1L-SnO/tantalum carbide (100) interface
functional: ML-r2SCAN+rVV10
work per unit area to rigidly separate the interface: 0.74 J/m^2

1L-ZrSe2/Td-WTe2 interface
functional: ML-r2SCAN+rVV10
work per unit area to rigidly separate the interface: 0.27 J/m^2

1L-PtTe2/tantalum disulfide interface
functional: ML-r2SCAN+rVV10
work per unit area to rigidly separate the interface: 0.36 J/m^2

monolayer GaTe on HfN(100)
functional: ML-r2SCAN+rVV10
work per unit area to rigidly separate the interface: 1.22 J/m^2

1L-GeSe/nickel(100) interface
functional: ML-r2SCAN+rVV10
work per unit area to rigidly separate the interface: 3.47 J/m^2

1L-WSSe (S side down)/rhodium ditelluride interface
functional: ML-r2SCAN+rVV10
work per unit area to rigidly separate the interface: 0.31 J/m^2

1L-MoS2/chromium(100) interface
functional: ML-r2SCAN+rVV10
work per unit area to rigidly separate the interface: 3.39 J/m^2

monolayer h-BN on ZrSiSe
functional: ML-r2SCAN+rVV10
work per unit area to rigidly separate the interface: 0.27 J/m^2

monolayer WS2 on Nb(100)
functional: ML-r2SCAN+rVV10
work per unit area to rigidly separate the interface: 2.01 J/m^2

monolayer PdSe2 on Rh(111)
functional: ML-r2SCAN+rVV10
work per unit area to rigidly separate the interface: 2.66 J/m^2

1L-h-BN/purple plague (111) interface
functional: ML-r2SCAN+rVV10
work per unit area to rigidly separate the interface: 0.30 J/m^2

monolayer Sb2Te3 on AuIn2(111)
functional: ML-r2SCAN+rVV10
work per unit area to rigidly separate the interface: 0.51 J/m^2

1L-SnO/niobium nitride (100) interface
functional: ML-r2SCAN+rVV10
work per unit area to rigidly separate the interface: 1.16 J/m^2

1L-WSi2N4/zirconium silicon sulfide interface
functional: ML-r2SCAN+rVV10
work per unit area to rigidly separate the interface: 0.32 J/m^2

1L-MoTe2/zirconium(10-10) interface
functional: ML-r2SCAN+rVV10
work per unit area to rigidly separate the interface: 1.80 J/m^2

1L-ZrS2/iridium(111) interface
functional: ML-r2SCAN+rVV10
work per unit area to rigidly separate the interface: 1.67 J/m^2